These calculated values have been blurred a little, so none is exact.

Entry for the Si0.75Ge0.25/Si(110) heterojunction with H incorporated interstitially at the interface (1.19×10¹⁴/cm²) (remark: the alloy is an ordered stand-in): approximate DFT (r2SCAN) segregation energy from bulk Si = about -0.04 eV.
Approximate hybrid DFT (HSE06) migration energy for two-dimensional diffusion in the (0 0 1) plane for Ag migration by the interstitial mechanism in WSe2 (P63/mmc, bulk 2H, charge +1): about 0.67 eV.
The E_m (3D, upper bound) for vacancy-mediated Mg diffusion on the Ga sublattice in gallium nitride (q=-4) (remark: The guest and the vacancy have formal charges of one sign, so they may repel, and be kept together only by the definition), according to approximate DFT (r2SCAN), is about 2.40 eV.
Evaluating the barrier to migration in the [1 -1 0] direction for Ru migration by the interstitial mechanism in SnO2 (P42/mnm, rutile, charge +3, unpaired electrons: 1) (remark: r2SCAN's barrier changed by -0.32 eV from the smaller supercell to the larger, so it may not be converged in the cell's size; If the spin changes on the way, to 3 unpaired electrons, the barrier in r2SCAN could be as low as 1.95 eV; If the spin changes on the way, to 3 unpaired electrons, the barrier in HSE06 could be as low as 2.03 eV) with approximate hybrid DFT (HSE06) gives 2.19 eV.
We consider Ti-site Al neighboring O-site F in anatase titanium dioxide (I4_1/amd), for which the approximate DFT (r2SCAN) minimum energy found with respect to the nearest pair for charge 0 and defect–defect distance 4.27 Å is about 0.2 eV.
Question: For tungsten in platinum at 750 K, what is the ΔG_seg at grain boundaries in approximate DFT (r2SCAN)? Answer: about -0.01 eV.
Method: approximate DFT (r2SCAN); property: partition energy in In0.5Ga0.5As relative to InP; structure: Sb in place of As or P at the interface of In0.5Ga0.5As on InP(001) (1.43×10¹⁴ per cm²); value: -0.21 eV.
